Formula  Space group  System  Method  Result
LiBrO3  P63  at 300 K  ML-DFT (r2SCAN)  κ$_L$ (isotopically pure) 2.03 W/m·K
trigonal Li$_3$LuAt$_6$  P312  temperature: 300  ML-r2SCAN+rVV10  directionally averaged lattice thermal conductivity κ$_l$ at 300 K for a monoisotopic composition (Peierls–Boltzmann equation, r2SCAN) 0.47 W/m·K
rhombohedral YZrRhNiSb$_2$  R3m  temperature: 300  ML-DFT (r2SCAN)  directionally averaged lattice thermal conductivity κ$_l$ at 300 K for a monoisotopic composition (Peierls–Boltzmann equation, r2SCAN) 9.4 W/m·K
orthorhombic ScReO$_5$  Pnma  temperature: 300  ML-DFT (r2SCAN)  directionally averaged lattice thermal conductivity κ$_l$ at 300 K for a monoisotopic composition (Peierls–Boltzmann equation, r2SCAN) 1.69 W/m·K